Predictions of a model fitted to DFT for possibly hypothetical materials (not first-principles results):

When Y2AlCrS6 (#146) is calculated with ML-DFT (r2SCAN), the separation of the two highest valence bands in the VBM spin channel is 0.062 eV.
When NiGeO3 (#51) is calculated with ML-r2SCAN+U, the separation of the two highest valence bands in the VBM spin channel is 0.221 eV.
We ran ML-DFT (r2SCAN) on CoV2Te2O10 (#2) and found that its separation of the two highest valence bands in the VBM spin channel is 0.087 eV.
When C28H24FeN18 (#2) is calculated with ML-r2SCAN+rVV10, the separation of the two highest valence bands in the VBM spin channel is 0.232 eV.
When Hg2Ni2SF6 (#227) is calculated with ML-r2SCAN+U, the separation of the two highest valence bands in the VBM spin channel is 0.011 eV.
We ran ML-r2SCAN+U on Li2FeF4 (#87) and found that its separation of the two highest valence bands in the VBM spin channel is 1.400 eV.
When C24H24MnHf2O8 (#2) is calculated with ML-r2SCAN+rVV10, the separation of the two highest valence bands in the VBM spin channel is 0.230 eV.
When NiCoMnF6 (#12) is calculated with ML-r2SCAN+U, the separation of the two highest valence bands in the VBM spin channel is 0.078 eV.
We ran ML-r2SCAN+U on Ga2AgCeBr8 (#10) and found that its separation of the two highest valence bands in the VBM spin channel is 0.568 eV.
When CaLa2MnO6 (R-3) is calculated with ML-r2SCAN+U, the separation of the two highest valence bands in the VBM spin channel is 0.057 eV.
When Cs4Ce3BiS8 (#166) is calculated with ML-r2SCAN+rVV10, the separation of the two highest valence bands in the VBM spin channel is 0.026 eV.
When Cs2CdV2O7 (#113) is calculated with ML-r2SCAN+U, the separation of the two highest valence bands in the VBM spin channel is 0.002 eV.
We ran ML-r2SCAN+U on Rb2BaNiF6 (Fm-3m) and found that its separation of the two highest valence bands in the VBM spin channel is 0.000 eV.
We ran ML-r2SCAN+U+rVV10 on FrKMnI4 (#11) and found that its separation of the two highest valence bands in the VBM spin channel is 0.017 eV.
When K2MnTe2S6 (#14) is calculated with ML-r2SCAN+rVV10, the separation of the two highest valence bands in the VBM spin channel is 0.007 eV.
When Ba3Ca3Pu2Al4O18 (#2) is calculated with ML-DFT (r2SCAN), the separation of the two highest valence bands in the VBM spin channel is 0.094 eV.
We ran ML-r2SCAN+U on Ni3MnFeGaO8 (R3m) and found that its separation of the two highest valence bands in the VBM spin channel is 0.009 eV.
When SnOs3Pt2I6Br12 (Cm) is calculated with ML-r2SCAN+rVV10, the separation of the two highest valence bands in the VBM spin channel is 0.022 eV.
When LiCeMgO6 (#163) is calculated with ML-DFT (r2SCAN), the separation of the two highest valence bands in the VBM spin channel is 0.004 eV.
We ran ML-r2SCAN+U on FrBaFe3F12 (#15) and found that its separation of the two highest valence bands in the VBM spin channel is 0.006 eV.
We ran ML-r2SCAN+U on Y2In4Cu4O13 (#4) and found that its separation of the two highest valence bands in the VBM spin channel is 0.001 eV.
We ran ML-DFT (r2SCAN) on CaY(NiO3)2 (#148) and found that its separation of the two highest valence bands in the VBM spin channel is 0.072 eV.
When Sr2RuO5 (#62) is calculated with ML-DFT (r2SCAN), the separation of the two highest valence bands in the VBM spin channel is 0.000 eV.
When Cs3AgNp2O6 (#12) is calculated with ML-r2SCAN+rVV10, the separation of the two highest valence bands in the VBM spin channel is 0.042 eV.
When Ca4Cu(SO4)2(OH)6 (P-1) is calculated with ML-DFT (r2SCAN), the separation of the two highest valence bands in the VBM spin channel is 0.486 eV.
When RaCrPuO5 (C2/c) is calculated with ML-r2SCAN+U, the separation of the two highest valence bands in the VBM spin channel is 0.094 eV.
We ran ML-r2SCAN+rVV10 on Na2CrAgOsCl12 (P-1) and found that its separation of the two highest valence bands in the VBM spin channel is 0.076 eV.
We ran ML-r2SCAN+U on SeGeRuO6 (#102) and found that its separation of the two highest valence bands in the VBM spin channel is 0.016 eV.
When Cu2NpThS4 (#10) is calculated with ML-DFT (r2SCAN), the separation of the two highest valence bands in the VBM spin channel is 0.074 eV.
When Na2CrF8 (#2) is calculated with ML-DFT (r2SCAN), the separation of the two highest valence bands in the VBM spin channel is 0.077 eV.
We ran ML-r2SCAN+rVV10 on C10H14VLa2NaO8 (#15) and found that its separation of the two highest valence bands in the VBM spin channel is 0.004 eV.
We ran ML-r2SCAN+U on CuGaO3 (#173) and found that its separation of the two highest valence bands in the VBM spin channel is 0.003 eV.